## orthorhombic Pd3B(010) covered by fcc Pd(111)
ML-r2SCAN+rVV10 results
remark: this method failed a lab check
work per unit area to separate the interface into two free surfaces: 3.38 J/m2

## rhombohedral NaHF2(01-12) covered by defect chalcopyrite ZnAl2Se4(100)
ML-r2SCAN+rVV10 results
remark: this method failed a lab check
work per unit area to separate the interface into two free surfaces: 0.12 J/m2

## P4/nmm PrOBr(001) on Fd-3m Si(110)
ML-r2SCAN+rVV10 results
remark: this method failed a lab check
work per unit area to separate the interface into two free surfaces: 0.22 J/m2

## L21 Co2FeAl(111) covered by tetragonal VNi3(001)
ML-r2SCAN+rVV10 results
remark: this method failed a lab check
work per unit area to separate the interface into two free surfaces: 5.17 J/m2

## tetragonal Si3Ge(112) [diamond structure (110)] covered by cubic ZrOS(110)
ML-r2SCAN+rVV10 results
remark: this method failed a lab check
work per unit area to separate the interface into two free surfaces: 1.56 J/m2

## orthorhombic Ir2Si(100) covered by C49 ZrSi2(001), fit 3
ML-r2SCAN+rVV10 results
remark: this method failed a lab check
work per unit area to separate the interface into two free surfaces: 4.84 J/m2

## cubic YN(100) covered by A-type Nd2O3(0001)
ML-r2SCAN+rVV10 results
remark: this method failed a lab check
work per unit area to separate the interface into two free surfaces: 1.14 J/m2

## fluorite-type PtIn2(111) covered by cubic NiAl(110)
ML-r2SCAN+rVV10 results
remark: this method failed a lab check
work per unit area to separate the interface into two free surfaces: 1.90 J/m2

## orthorhombic GeAsSe(001) covered by rhombohedral BiFeO3(11-20), fit 2
ML-r2SCAN+rVV10 results
remark: this method failed a lab check
work per unit area to separate the interface into two free surfaces: 0.40 J/m2

## orthorhombic Cu3Sn(021) covered by fcc Th(111), fit 4
ML-r2SCAN+rVV10 results
remark: this method failed a lab check
work per unit area to separate the interface into two free surfaces: 2.61 J/m2

## Fd-3m MgIn2S4(100) on P63/mmc MoTe2(0001)
ML-r2SCAN+rVV10 results
remark: this method failed a lab check
work per unit area to separate the interface into two free surfaces: 0.22 J/m2

## P42/mnm ZnF2(110) on F-43m ZrCoBi(100)
ML-r2SCAN+rVV10 results
remark: this method failed a lab check
work per unit area to separate the interface into two free surfaces: 1.17 J/m2

## trigonal BaMg2P2(10-11) covered by hexagonal NbB2(0001)
ML-r2SCAN+rVV10 results
remark: this method failed a lab check
work per unit area to separate the interface into two free surfaces: 1.61 J/m2

## P63/mmc LaSeF(10-10) on P63/mmc MoSe2(0001), fit 2
ML-r2SCAN+rVV10 results
remark: this method failed a lab check
work per unit area to separate the interface into two free surfaces: 0.20 J/m2

## rhombohedral ScCl3(0001) covered by cubic PtAl(100)
ML-r2SCAN+rVV10 results
remark: this method failed a lab check
work per unit area to separate the interface into two free surfaces: 0.26 J/m2

## hexagonal GaN(11-20) covered by trigonal CaMg2N2(10-11)
ML-r2SCAN+rVV10 results
remark: this method failed a lab check
work per unit area to separate the interface into two free surfaces: 1.75 J/m2

## monoclinic AlNbO4(20-1) covered by cubic BaTe(100)
ML-r2SCAN+rVV10 results
remark: this method failed a lab check
work per unit area to separate the interface into two free surfaces: 0.60 J/m2

## hexagonal ZnO(0001)A covered by bcc Mo(110)
ML-r2SCAN+rVV10 results
remark: this method failed a lab check
work per unit area to separate the interface into two free surfaces: 2.97 J/m2

## orthorhombic BaPdS2(110) covered by TaN(11-20) [P-6m2]
ML-r2SCAN+rVV10 results
remark: this method failed a lab check
work per unit area to separate the interface into two free surfaces: 2.27 J/m2

## Im-3m Fe(100) on Fm-3m CaO(100)
ML-r2SCAN+rVV10 results
remark: this method failed a lab check
work per unit area to separate the interface into two free surfaces: 0.96 J/m2

## rhombohedral GeSb2Te4(0001) covered by 2H-AgAlO2(10-10), fit 2
ML-r2SCAN+rVV10 results
remark: this method failed a lab check
work per unit area to separate the interface into two free surfaces: 0.37 J/m2

## hexagonal Hf3Al3C5(0001) covered by monoclinic InGa3N4(010) [wurtzite (11-20)]
ML-r2SCAN+rVV10 results
remark: this method failed a lab check
work per unit area to separate the interface into two free surfaces: 2.93 J/m2

## hexagonal MoTe2(0001) covered by α2-Ti3Al(0001)
ML-r2SCAN+rVV10 results
remark: this method failed a lab check
work per unit area to separate the interface into two free surfaces: 1.33 J/m2

## orthorhombic As2SO6(001) covered by hexagonal C(0001)
ML-r2SCAN+rVV10 results
remark: this method failed a lab check
work per unit area to separate the interface into two free surfaces: 0.24 J/m2

## Pm-3m TbZn(110) on Cmc21 BaZnF4(110)
ML-r2SCAN+rVV10 results
remark: this method failed a lab check
work per unit area to separate the interface into two free surfaces: 1.75 J/m2

## I4/mmm Hf3Te2(001) on P63/mmc Ru(0001)
ML-r2SCAN+rVV10 results
remark: this method failed a lab check
work per unit area to separate the interface into two free surfaces: 1.65 J/m2

## tetragonal BaMoO4(101) covered by monoclinic Cu2SnS3(010)
ML-r2SCAN+rVV10 results
remark: this method failed a lab check
work per unit area to separate the interface into two free surfaces: 0.56 J/m2

## Pnma NiSi(111) on Im-3m V(110)
ML-r2SCAN+rVV10 results
remark: this method failed a lab check
work per unit area to separate the interface into two free surfaces: 4.69 J/m2

## tetragonal Co2B(101) covered by hexagonal La10Si8O3(10-10), fit 2
ML-r2SCAN+rVV10 results
remark: this method failed a lab check
work per unit area to separate the interface into two free surfaces: 3.20 J/m2

## rock-salt KF(100) covered by trigonal Ta2C(01-11)
ML-r2SCAN+rVV10 results
remark: this method failed a lab check
work per unit area to separate the interface into two free surfaces: 0.56 J/m2

## chalcopyrite AgAlTe2(101) covered by rhombohedral KSmS2(10-14)
ML-r2SCAN+rVV10 results
remark: this method failed a lab check
work per unit area to separate the interface into two free surfaces: 0.47 J/m2

## hexagonal BaAg5(0001) covered by rhombohedral NiCl2(0001)
ML-r2SCAN+rVV10 results
remark: this method failed a lab check
work per unit area to separate the interface into two free surfaces: 0.78 J/m2